Properties predicted by machine learning for real and hypothetical materials.

Calculations on orthorhombic CaH2C6SO4 (Pbcm) with ML-r2SCAN+rVV10 yield an effective mass (holes) of 3.07 mₑ.
Calculations on orthorhombic Hf4RhAg (Pmm2) with ML-r2SCAN meta-GGA yield an ω_p of 3.28 eV.
With ML-r2SCAN meta-GGA, we obtain for tetragonal Nb2AgBi2Mo2As9 (P4mm) an E_f of -0.22 eV atom⁻¹.
With ML-HSE06 + SOC, we obtain for Al0.75Ga0.25As0.3125Sb0.6875/InP (substrate: InAs(001)) (remark: this method failed a lab check) a VBO (Al0.75Ga0.25As0.3125Sb0.6875 − InP) of 0.46 eV.
Calculations on tetragonal YSbPo (P4/nmm) with ML-r2SCAN meta-GGA yield a bulk modulus B_0 of 58 GPa.
With ML-r2SCAN meta-GGA, we obtain for a neutral yttrium vacancy in triclinic Sr3Y2Cu2PtO10 (P-1) (Y-rich regime) an E_f of 11.00 eV.
With ML-r2SCAN with HSE06 band edges, we obtain for Ta2Ni on ZnS(001) (remark: this method failed a lab check) an n-type barrier height of 1.20 eV.
Calculations on tetragonal Sr2MgGa9 (P4/mmm) with ML-r2SCAN meta-GGA yield an ω_p of 5.63 eV.